# Surrogate-model predictions for known or invented materials

formula, method, remark, result
amorphous As31Ge22Sb14Te18S15, ML-HSE, a learned potential made the glass, predicted band gap E_g excluding band-tail states 1.47 eV
amorphous Al10As6S84, ML-r2SCAN+D3, a learned potential made the glass, predicted band gap E_g excluding band-tail states 2.07 eV
arsenic-selenium glass (41 at.% As and 59 at.% Se), ML-HSE, a learned potential made the glass, predicted band gap E_g excluding band-tail states 2.18 eV
amorphous As27Si25Se31Te17, ML-r2SCAN+D3, a learned potential made the glass, predicted band gap E_g excluding band-tail states 1.63 eV
Si-Al-Ti-O glass (cation ratio Si:Al:Ti = 73:19:8), ML-HSE, a learned potential made the glass, predicted electronic band gap taking tail states into account 4.74 eV
gallium-silicon glass (81 at.% Ga and 19 at.% Si), ML-HSE, a learned potential made the glass, predicted band gap E_g excluding band-tail states 2.01 eV
"silicon-arsenic-tellurium-selenium glass (4 at.% Si, 16 at.% As, 12 at.% Te and 68 at.% Se)", ML-r2SCAN+D3, a learned potential made the glass, predicted band gap E_g excluding band-tail states 1.49 eV
Ta-La-Si-Ti-O glass (cation ratio Ta:La:Si:Ti = 30:29:25:16), ML-r²SCAN, a learned potential made the glass, predicted electronic band gap taking tail states into account 3.54 eV